Compound	Symmetry	Theory	Remark	ω_max(Γ) [cm^-1]
KNaScTaO₅	P-1, triclinic	ML-r²SCAN	without LO-TO splitting	822